- InP0.5As0.5/Al0.875Ga0.125As0.75Sb0.25 heterojunction, strained to InP (001): ML-HSE06 + SOC (remark: this method failed a lab check) valence-band offset (InAs0.5P0.5 minus Al0.875Ga0.125As0.75Sb0.25) -0.03 eV
- In0.5Al0.25Ga0.25P/ZnTe0.125Se0.875 heterojunction, strained to GaP (001): ML-HSE06 + SOC (remark: this method failed a lab check) valence-band offset (In0.5Al0.25Ga0.25P minus ZnSe0.875Te0.125) 0.01 eV
- Al0.0625In0.9375As/InSb0.25As0.75 heterojunction, strained to InAs (001): ML-HSE06 + SOC (remark: this method failed a lab check) valence-band offset (In0.9375Al0.0625As minus InAs0.75Sb0.25) -0.32 eV
- GaSb0.9375As0.0625/In0.0625Al0.4375Ga0.5As0.25Sb0.75 heterojunction, strained to GaAs (110): ML-HSE06 + SOC (remark: this method failed a lab check) valence-band offset (GaAs0.0625Sb0.9375 minus In0.0625Al0.4375Ga0.5As0.25Sb0.75) 0.34 eV
- AlP0.0625As0.9375/AlP heterojunction, strained to GaAs (110): ML-HSE06 + SOC (remark: this method failed a lab check) valence-band offset (AlAs0.9375P0.0625 minus AlP) 0.34 eV
- Al0.375In0.625As/In0.375Al0.625As0.125Sb0.875 heterojunction, strained to InAs (001): ML-HSE06 + SOC (remark: this method failed a lab check) valence-band offset (In0.625Al0.375As minus In0.375Al0.625As0.125Sb0.875) -0.51 eV
- ZnS/Ge0.25Si0.75 heterojunction, strained to Si0.75Ge0.25 (001): ML-HSE06 + SOC (remark: this method failed a lab check) valence-band offset (ZnS minus Si0.75Ge0.25) -1.39 eV
- MgTe0.125S0.875/In0.375Ga0.625As0.8125Sb0.1875 heterojunction, strained to GaSb (001): ML-HSE06 + SOC (remark: this method failed a lab check) valence-band offset (MgS0.875Te0.125 minus In0.375Ga0.625As0.8125Sb0.1875) -1.61 eV
- Zn0.25Cd0.5Mg0.25S/Mg0.8125Hg0.1875S heterojunction, strained to GaAs (001): ML-HSE06 + SOC (remark: this method failed a lab check) valence-band offset (Zn0.25Cd0.5Mg0.25S minus Hg0.1875Mg0.8125S) 0.24 eV
- Cd0.4375Hg0.5625Se/Al0.875Ga0.125As0.5Sb0.5 heterojunction, strained to Zn0.375Cd0.625Se (001): ML-HSE06 + SOC (remark: this method failed a lab check) valence-band offset (Hg0.5625Cd0.4375Se minus Al0.875Ga0.125As0.5Sb0.5) -0.36 eV
- Ga0.4375Al0.5625Sb/AlAs heterojunction, strained to Al0.1875Ga0.8125Sb (110): ML-HSE06 + SOC (remark: this method failed a lab check) valence-band offset (Al0.5625Ga0.4375Sb minus AlAs) 0.65 eV
- GaAs/In0.25Al0.75As0.75Sb0.25 heterojunction, strained to InAs (001): ML-HSE06 + SOC (remark: this method failed a lab check) valence-band offset (GaAs minus In0.25Al0.75As0.75Sb0.25) 0.33 eV
- InAs/In0.5Ga0.5As0.8125P0.1875 on GaP0.375Sb0.625(001): ML-HSE06 + SOC (remark: this method failed a lab check) valence-band offset (InAs minus In0.5Ga0.5As0.8125P0.1875) 0.22 eV
- Al0.3125In0.6875P/In0.5Ga0.5As0.25Sb0.75 heterojunction, strained to AlAs0.25Sb0.75 (001): ML-HSE06 + SOC (remark: this method failed a lab check) valence-band offset (In0.6875Al0.3125P minus In0.5Ga0.5As0.25Sb0.75) -0.98 eV
- Si0.5Ge0.5/Si0.34375Ge0.5625Sn0.09375 on Ge(001): ML-HSE06 + SOC (remark: this method failed a lab check) valence-band offset (Si0.5Ge0.5 minus Si0.34375Ge0.5625Sn0.09375) -0.16 eV
- InAs/Al0.5Ga0.5As0.375Sb0.625 heterojunction, strained to GaSb (001): ML-HSE06 + SOC (remark: this method failed a lab check) valence-band offset (InAs minus Al0.5Ga0.5As0.375Sb0.625) -0.29 eV